Predictions of a model fitted to DFT for known or invented materials (not simulated directly):

ML-r²SCAN+rVV10 run on C18H4NiF10N2O4 in P-1 finished: VB1–VB2 splitting in the spin channel of the VBM = 0.168 eV